Estimates for ideal, clean interfaces

Pnma NiGe(101) on R-3m KYS2(0001) by ML-estimated r²SCAN+rVV10 (remark: this method failed a lab check: work of separation) → ideal work of separation 0.5 J/m²
Cmm2 V2MoO8 (010)/R-3m CaCN2 (01-12) stack by ML-estimated r²SCAN+rVV10 → ideal work of separation 1.1 J/m²
I4/mmm In (101)/Fm-3m Ca (110) stack by ML-estimated r²SCAN+rVV10 → ideal work of separation 1.8 J/m²
P63/mmc Pt2B (0001)/R-3c LaAlO3 (11-20) stack by ML-estimated r²SCAN+rVV10 (remark: this method failed a lab check: work of separation) → ideal work of separation 1.3 J/m²
P6/mmm TaB2 (10-11)/P42/mnm TaO2 (110) stack by ML-estimated r²SCAN+rVV10 → ideal work of separation 1.4 J/m²
P-3m1 Zr5Te6(11-20) on P6/mmm YSi2(11-20) by ML-estimated r²SCAN+rVV10 → ideal work of separation 1.4 J/m²
Fddd RuAl2 (001)/R-3m RbTbS2 (10-14) stack by ML-estimated r²SCAN+rVV10 → ideal work of separation 1 J/m²
Pm-3m TmIn3 (100)/R-3m TlSbTe2 (10-14) stack by ML-estimated r²SCAN+rVV10 (remark: this method failed a lab check: work of separation) → ideal work of separation 1.3 J/m²
Pm-3m MgAg (110)/C2/m NbTe2 (20-1) stack by ML-estimated r²SCAN+rVV10 → ideal work of separation 1 J/m²
Pm-3m SrMg (100)/P42/mnm TaO2 (100) stack by ML-estimated r²SCAN+rVV10 → ideal work of separation 1.6 J/m²
P63/mmc NbSe2 (0001)/Fd-3m TiW (110) [bcc (110)] stack by ML-estimated r²SCAN+rVV10 → ideal work of separation 2.5 J/m²
Pbcn Mo2C(010) on P4/mmm CoPt(101) by ML-estimated r²SCAN+rVV10 → ideal work of separation 4.3 J/m²
Fm-3m PmPo (100)/Pm-3m BaZrO3 (100) stack by ML-estimated r²SCAN+rVV10 (remark: this method failed a lab check: work of separation) → ideal work of separation 0.9 J/m²
Pnma TiB (001)/R-3m SrSn2As2 (0001) stack by ML-estimated r²SCAN+rVV10 → ideal work of separation 1.7 J/m²
Im-3m Nb(100) on Pbam Ti9Se2(010) by ML-estimated r²SCAN+rVV10 → ideal work of separation 3.1 J/m²
C2/m Nb2Se(100) on C2/m ZnV2O6(10-1) by ML-estimated r²SCAN+rVV10 (remark: this method failed a lab check: work of separation) → ideal work of separation 2.4 J/m²
P-62m Pd2Si (11-21)/I4/mcm Ta5Si3 (101) stack by ML-estimated r²SCAN+rVV10 → ideal work of separation 3.8 J/m²
Pm-3m AuZn (110)/P42/mnm SnO2 (110) stack by ML-estimated r²SCAN+rVV10 (remark: this method failed a lab check: work of separation) → ideal work of separation 1.5 J/m²
P-6m2 WN (10-10)/P63/mmc ScTe (10-11) stack by ML-estimated r²SCAN+rVV10 → ideal work of separation 2 J/m²
Fm-3m KBr(100) on C2/c Y2SiO5(10-1) by ML-estimated r²SCAN+rVV10 → ideal work of separation 0.8 J/m²
Ru(0001) on NiSi(210) (MnP structure) by ML-estimated r²SCAN+rVV10 (remark: this method has passed no lab check, and failed one on pairs that react) → ideal work of separation 4.3 J/m²
Pm-3m LaZn(111) on Fd-3m LaMg2(111) by ML-estimated r²SCAN+rVV10 → ideal work of separation 1.8 J/m²
P63/m Si3N4(10-10) on P-3m1 SrMg2Bi2(10-11) by ML-estimated r²SCAN+rVV10 → ideal work of separation 1.7 J/m²
Fm-3m LaMg3(110) on P-31m Ta2N(10-10) by ML-estimated r²SCAN+rVV10 → ideal work of separation 2.9 J/m²